Machine-learning estimates, not calculations

| compound | symmetry | system | theory | result |
|---|---|---|---|---|
| MgO | Fm-3m | Ti migration by the interstitial mechanism, rock-salt, charge 0 | ML-estimated r2SCAN | rate-limiting migration barrier 0.72 eV |
| Ga2O3 | - | substitutional As on the O sublattice diffusing with a O vacancy with charge -1, β-phase | ML-r2SCAN | hopping barrier for long-range diffusion 3.74 eV |
| YOF | R-3m | interstitial tungsten diffusion, rhombohedral, charge 0 | surrogate r2SCAN | migration barrier 1.82 eV |
| 3C-SiC | - | substitutional F on the C sublattice diffusing with a C vacancy in charge state -1 | ML-estimated r2SCAN | migration energy 4.03 eV |